Compound & Space group & System & Theory & Remark & Result \\
\hline
MgHg2Te2Se & Cmc21 & Se monovacancy, at the chemical potential limit most favorable to the defect & ML-r2SCAN+rVV10 with HSE06 band edges & further charges may be stable & midgap formation energy 1.2 eV \\
Ni(001) on Re-ended ReB2(0001) (rhenium diboride structure) & - & - & ML-r2SCAN+rVV10 & this method failed a lab check & work of separation 5.3 J/m^2 \\
cubic NaF(100) on top of orthorhombic MoO3(100) & - & - & ML-r2SCAN+rVV10 with HSE06 band edges & - & valence-band edge of NaF above that of MoO3 1.1 eV \\
amorphous SiO2/HfO2 interface modified by an oxide layer of 50 at.% Al and 50 at.% Na on a cation basis & - & - & ML-r²SCAN & a learned potential made the glass; this method failed a lab check; the HfO2 is largely crystalline & change in threshold voltage -0.85 V \\